Surrogate-model predictions for materials that may not exist:

## Hg0.4375Cd0.5625Te/MgTe on In0.54Al0.46As(110)
ML-HSE06 + spin-orbit coupling results
remark: this method failed a lab check
hole barrier from the first layer into the second: 1.1 eV